Surrogate-model predictions (not simulated directly):

| Crystal | Space group | Case | Method | Remark | Result |
|---|---|---|---|---|---|
| Ni3(TeO3)2F2 | C2/m | - | ML-r2SCAN+rVV10 | - | CBM effective mass 2.55 m0 |
| PtZnBa$_3$O$_6$ | R-3c | $\mathrm{Fe_{Zn}}$ | ML-HSE | further charges may be stable | E(-1/0) - E$_{VBM}$ 3.47 eV |
| La$_2$SnO$_3$F$_2$ | P2 | - | ML-rev-vdW-DF2 | - | E$_f$ -3.25 eV/atom |
| Sc$_2$Se$_3$O$_{10}$ | P2$_1$/c | $\mathrm{F_{O}}$ | ML-DD-RSH-CAM | further charges may be stable | E(0/+1) - E$_{VBM}$ 3.85 eV |